| Compound | Method | Remark | Predicted Tauc gap [eV] |
|---|---|---|---|
| amorphous Sc72Ge18Mo10 oxide | ML-r²SCAN with HSE06's shift | a learned potential made the glass; this method failed a lab check | 4.3 |